# Predictions of a model fitted to DFT for real and hypothetical materials

Formula & Method & Ideal work of separation (unrelaxed) [J/m^2] \\
\hline
single-layer PtTe$_{2}$ contacted by ZrSiSe & ML-r2SCAN+rVV10 & 0.32 \\
single-layer SnSe$_{2}$ contacted by Pt(110) & ML-r2SCAN+rVV10 & 2.59 \\
single-layer GeS contacted by Ca$_{2}$N & ML-r2SCAN+rVV10 & 2.28 \\
single-layer BiOCl contacted by graphite & ML-r2SCAN+rVV10 & 0.25 \\
single-layer SnO contacted by NiAl(110) & ML-r2SCAN+rVV10 & 1.15 \\
monolayer GeS on NiTe2 & ML-r2SCAN+rVV10 & 0.36 \\
single-layer MoSSe (S side down) contacted by TaC(100) & ML-r2SCAN+rVV10 & 0.82 \\
single-layer GaS contacted by MoSi$_{2}$(110) & ML-r2SCAN+rVV10 & 0.58 \\
single-layer SnO contacted by TaN(100) & ML-r2SCAN+rVV10 & 1.64 \\
monolayer TiS3 on Cd(10-10) & ML-r2SCAN+rVV10 & 0.48 \\
single-layer PtS$_{2}$ contacted by WSi$_{2}$(110) & ML-r2SCAN+rVV10 & 1.43 \\
single-layer phosphorene contacted by Nb(110) & ML-r2SCAN+rVV10 & 5.18 \\
single-layer InSe contacted by NbN(100) & ML-r2SCAN+rVV10 & 1.52 \\
single-layer MoSi$_{2}$N$_{4}$ contacted by RuO$_{2}$(110) & ML-r2SCAN+rVV10 & 0.39 \\
single-layer BiOI contacted by TaC(100) & ML-r2SCAN+rVV10 & 0.48 \\
single-layer WSSe (S side down) contacted by HfSiS & ML-r2SCAN+rVV10 & 0.29 \\
single-layer SnO contacted by W(110) & ML-r2SCAN+rVV10 & 1.87 \\
monolayer WSSe (S side down) on TaN(100) & ML-r2SCAN+rVV10 & 1.47 \\
single-layer GaTe contacted by CoSi$_{2}$(111) & ML-r2SCAN+rVV10 & 0.33 \\
monolayer MoS2 on Re(0001) & ML-r2SCAN+rVV10 & 1.61 \\
monolayer MoS2 on Ti(11-20) & ML-r2SCAN+rVV10 & 4.64 \\
single-layer antimonene contacted by Ag(111) & ML-r2SCAN+rVV10 & 0.90 \\
single-layer MoSi$_{2}$N$_{4}$ contacted by ZrC(100) & ML-r2SCAN+rVV10 & 0.39 \\
monolayer Bi2Te3 on Ir(100) & ML-r2SCAN+rVV10 & 2.86 \\